Estimated by a model fitted to DFT

crystal	theory	remark	result
monoclinic NbSb2(20-1)/orthorhombic HfSi2(010) interface	ML-predicted r2SCAN+rVV10	-	work of separation (WoS) 2.47 J/m^2
orthorhombic Ir2Si(100)/orthorhombic TiSi(110) interface	ML-predicted r2SCAN+rVV10	-	work of separation (WoS) 4.92 J/m^2
orthorhombic PdSi(101)/orthorhombic PtSi(011) interface	ML-predicted r2SCAN+rVV10	-	work of separation (WoS) 2.17 J/m^2
hexagonal NbB2(11-20)/hexagonal AlB2(10-11) interface	ML-predicted r2SCAN+rVV10	-	work of separation (WoS) 2.78 J/m^2
Bi(0001) on Ca-ended CaSnO3(010) (orthorhombic perovskite structure)	ML-predicted r2SCAN+rVV10	this method failed a lab check: a work of adhesion's change between two substrates	interfacial cleavage energy 0.36 J/m^2
orthorhombic ThS2(100)/hexagonal MoTe2(0001) interface	ML-predicted r2SCAN+rVV10	-	work of separation (WoS) 0.26 J/m^2
I4/mmm WSi2(001) on R-3m RbLuSe2(11-20)	ML-predicted r2SCAN+rVV10	this method failed a lab check: work of separation	work of separation (WoS) 0.92 J/m^2
hexagonal Ti5Si3(10-11)/cubic Fe(110) interface	ML-predicted r2SCAN+rVV10	-	work of separation (WoS) 4.17 J/m^2
rhombohedral NaNO3(10-11)/α-B6O(01-12) interface	ML-predicted r2SCAN+rVV10	-	work of separation (WoS) 1.35 J/m^2
TaN(10-11) [P-62m]/cubic ScAl3(100) interface	ML-predicted r2SCAN+rVV10	-	work of separation (WoS) 2.91 J/m^2
C40 NbGe2(10-10)/cubic SrTiO3(110) interface	ML-predicted r2SCAN+rVV10	this method failed a lab check: work of separation	work of separation (WoS) 1.61 J/m^2
monoclinic PbTi3O7(100)/orthorhombic Au2O3(010) interface	ML-predicted r2SCAN+rVV10	-	work of separation (WoS) 1.38 J/m^2
α-Ga(111)/tetragonal MgF2(110) interface	ML-predicted r2SCAN+rVV10	this method failed a lab check: work of separation	work of separation (WoS) 0.5 J/m^2
orthorhombic YBO3(100)/cubic CdTe(110) interface	ML-predicted r2SCAN+rVV10	-	work of separation (WoS) 0.8 J/m^2
I41/amd Mo2N(001) on I4/mcm Co2B(110)	ML-predicted r2SCAN+rVV10	-	work of separation (WoS) 3.93 J/m^2
hexagonal Nb2AlC(0001)/α-Pa(110) interface	ML-predicted r2SCAN+rVV10	-	work of separation (WoS) 4.22 J/m^2
cubic MgAu(100)/monoclinic Pt3Si(11-1) interface	ML-predicted r2SCAN+rVV10	-	work of separation (WoS) 3.03 J/m^2
Be(0001) bonded to baryte-structured BaSO4(100)	ML-predicted r2SCAN+rVV10	this method failed a lab check: a work of adhesion's change between two substrates	interfacial cleavage energy 0.54 J/m^2
ZrSi2-type HfGe2(021)/rock-salt LiF(100) interface	ML-predicted r2SCAN+rVV10	this method failed a lab check: work of separation	work of separation (WoS) 0.26 J/m^2
fcc Cu(100)/cubic YSb(100) interface	ML-predicted r2SCAN+rVV10	-	work of separation (WoS) 1.84 J/m^2
rock-salt NdS(100)/cubic BaS(100) interface	ML-predicted r2SCAN+rVV10	this method failed a lab check: work of separation	work of separation (WoS) 0.48 J/m^2
C15 NdPt2(100)/hexagonal MoS2(0001) interface	ML-predicted r2SCAN+rVV10	this method failed a lab check: work of separation	work of separation (WoS) 1.2 J/m^2
hexagonal C(0001)/trigonal Sb2Te(0001) interface	ML-predicted r2SCAN+rVV10	-	work of separation (WoS) 0.3 J/m^2
orthorhombic ZrPtGe(001)/cubic C(111) interface	ML-predicted r2SCAN+rVV10	this method failed a lab check: work of separation	work of separation (WoS) 4.1 J/m^2